| Formula | Symmetry | Method | Remark | Maximum zone-center phonon frequency (no LO-TO splitting) [cm⁻¹] |
|---|---|---|---|---|
| Sn2AgAsS4 | Fmm2 | ML-DFT (r2SCAN) | without LO-TO splitting | 311 |
| AlMgBO4 | P1 | ML-DFT (r2SCAN) | without LO-TO splitting | 1080 |